Calculated results with some random noise added

[approximate HSE06] ferroelectric orthorhombic HfO2, F-on-O substitution with Sr on the Hf sublattice as its nearest neighbour: defect-pair binding energy for F_O(-1) + Sr_Hf(-2) → F_O–Sr_Hf(-3) = 0.33 eV
[approximate HSE06] α-Al2O3, La on Al's site next to Ti on Al's site: pair binding energy for a Fermi level at the valence band's top = -0.45 eV
[approximate HSE06] cubic ZnS, 1NN complex of the Na-on-Zn substitution with a vacancy left by a missing Zn atom (remark: Na_Zn–v_Zn can rearrange into a lower defect): -1/-3 ionization level above the VBM = 1.19 eV
[approximate HSE06] 2H-MoS2 in P63/mmc, C at a site normally held by S paired with Cl at a site normally held by S at nearest-neighbour distance: +1/0 charge-state transition energy above the VBM = 0.19 eV
[approximate HSE06] wurtzite AlN, one Si atom in place of a host Al atom and Zr at a site normally held by Al on neighbouring sites: complex binding energy, Si_Al(+1) + Zr_Al(-1) → Si_Al–Zr_Al(0) = 0.83 eV
[approximate HSE06] bixbyite In2O3 in Ia-3, N_O substitution paired with interstitial F (remark: N_O–F_i(+1) can rearrange into a lower defect; the host may rearrange around N_O–F_i(+1); N_O–F_i can rearrange into a lower defect; F_i can rearrange into a lower defect): binding energy of the complex formed via N_O(+2) + F_i(-1) → N_O–F_i(+1) = 1.11 eV
[approximate HSE06] monoclinic ZrO2 in P21/c, Ca_Zr-V_O complex (remark: the host may rearrange around Ca_Zr–v_O(+2); a lower state of Ca_Zr–v_O(+2) may be missing): transition level above valence band (+2/0) = 0.47 eV
[approximate r2SCAN] SiC in F-43m, Bi migration by the vacancy mechanism, 3C, on Si's site, paired with a vacancy of Si, charge -1, unpaired electrons: 2 (remark: The final single points moved r2SCAN's barrier by +0.19 eV, so it depends on the k-points, or on which electronic state a run finds; At the lowest form or the saddle a carrier is only weakly bound, and spreads over much of the supercell; In HSE06 the form with 0 unpaired electrons is 0.09 eV lower, and its own barrier is 4.93 eV): long-range migration barrier (in all three dimensions) = 4.5 eV